Surrogate-model predictions

formula & space group & case & method & remark & result \\
\hline
β-Ga2O3 & - & Ag-Te pair (Ag(Ga)–Te(O)) & estimated DFT-HSE06 & shallow levels aren't counted & transition level below conduction band (+5/+4) 3.48 eV \\
Hf1 O4 Si1 & I4_1/amd, no. 141 & B-Ge pair (B(Si)–Ge(Si)) & ML-estimated DFT-HSE06 & shallow levels aren't counted & transition level above valence band (+2/+1) 0.12 eV \\
HfZrO4 & Pc & Sb on Hf's site next to interstitial N, an ordered alloy & estimated DFT-HSE06 & - & binding energy (positive if they attract) (Fermi level at the host's own trapped hole's level) -0.95 eV \\
HfO2 & P21/c & Mn migration by the interstitial mechanism, monoclinic, charge +1 & ML-predicted DFT-r2SCAN & - & migration barrier 3.07 eV \\
Se1 Zn1 & - & Zr–vacancy pair moving on the Zn sublattice, q = 0 & ML-DFT-r2SCAN & - & migration barrier 1.61 eV \\
theta-Al2O3 & - & Fe-Zr pair (Fe(Al)–Zr(Al)) & ML-DFT-HSE06 & shallow levels aren't counted & transition level below conduction band (+2/+1) 6.24 eV \\
alpha-quartz SiO2 & P3_221, no. 154 & Zr-C pair (Zr(Si)–C(i)) & ML-predicted DFT-HSE06 & - & binding energy (positive if they attract) (between neutral defects) 0.72 eV \\
In1 P1 & - & Nb–vacancy pair moving on the In sublattice, q = -1 & surrogate DFT-HSE06 & - & migration barrier 1.83 eV \\
bixbyite Y2O3 & - & S–vacancy pair moving on the O sublattice, q = +2 & surrogate DFT-r2SCAN & - & migration barrier 1.73 eV \\
rutile SnO2 & P4_2/mnm, no. 136 & As-C pair (As(Sn)–C(O)) & ML-predicted DFT-HSE06 & - & binding energy (positive if they attract) (As_Sn(+1) + C_O(-1) → As_Sn–C_O(0)) 1.84 eV \\
tungstenite (WS2) & P6_3/mmc, no. 194 & Sr-H pair (Sr(W)–H(i)) & ML-predicted DFT-HSE06 & - & binding energy (positive if they attract) (Fermi level at the valence band's top) 0.99 eV \\
molybdenite (MoS2) & P6_3/mmc, no. 194 & Ga-Nb pair (Ga(Mo)–Nb(Mo)) & estimated DFT-HSE06 & - & binding energy (positive if they attract) (Ga_Mo(-2) + Nb_Mo(-1) → Ga_Mo–Nb_Mo(-3)) -0.85 eV \\
Al1 N1 & - & Hf–vacancy pair moving on the Al sublattice, q = -2 & ML-predicted DFT-HSE06 & - & migration barrier 2.8 eV \\
sinoite (Si2N2O) & - & Te-vacancy pair (Te(N)–V(Si)) & surrogate DFT-HSE06 & - & binding energy (positive if they attract) (Te_N(+1) + v_Si(0) → Te_N–v_Si(+1)) 5.85 eV \\
alpha-SnO & P4/nmm & Cd on Sn's site next to Y on Sn's site & surrogate DFT-HSE06 & - & binding energy (positive if they attract) (Fermi level at the valence band's top) 0.09 eV \\
As1 Ga1 & - & Ge-N pair (Ge(Ga)–N(As)) & ML-predicted DFT-HSE06 & - & binding energy (positive if they attract) (Fermi level at the conduction band's bottom) 0.27 eV \\